ML-DFT-r2SCAN predicts that NbS on AlGaN2(10-10) has a γ_int of 1.17 J/m^2.

ML-DFT-r2SCAN gives a Pt₂Si/AlGaAs₂ (001) Schottky junction a γ_int of 0.69 J/m^2.

ML-DFT-r2SCAN gives a Pt₃Si/3C-SiC (110) Schottky junction a γ_int of 0.87 J/m^2.

ML-DFT-r2SCAN gives an ErGa₃/GaN (10-10) Schottky junction a γ_int of 0.68 J/m^2.

ML-DFT-r2SCAN gives a ScIr/Ga₂AsSb (001) Schottky junction a γ_int of 0.52 J/m^2.

ML-DFT-r2SCAN predicts that a Ti₂Pd₃/CdTe (001) Schottky junction has a γ_int of 0.49 J/m^2.

ML-DFT-r2SCAN predicts that a Ni₂Ge/GaN (10-10) Schottky junction has a γ_int of 1.70 J/m^2.

ML-DFT-r2SCAN gives an In/3C-SiC (110) Schottky junction a γ_int of 1.99 J/m^2.

ML-DFT-r2SCAN predicts that a WN/3C-SiC (001) Schottky junction has a γ_int of -0.63 J/m^2.

ML-DFT-r2SCAN predicts that Ti3Pt on CdS(10-10) has a γ_int of -0.55 J/m^2.

ML-DFT-r2SCAN gives a Hf₂Ga₃/Ge (001) Schottky junction a γ_int of 0.80 J/m^2.

ML-DFT-r2SCAN gives a PtGe/c-BN (110) Schottky junction a γ_int of 3.85 J/m^2.

ML-DFT-r2SCAN predicts that Y3Au2 on InP(110) has a γ_int of -1.58 J/m^2.

ML-DFT-r2SCAN gives a Ni₃Sn₄/AlGaSb₂ (001) Schottky junction a γ_int of 0.71 J/m^2.

ML-DFT-r2SCAN predicts that a Ti₂Pd₃/GaN (000-1) Schottky junction has a γ_int of 0.69 J/m^2.

ML-DFT-r2SCAN predicts that PdSb on Si(111) has a γ_int of 0.29 J/m^2.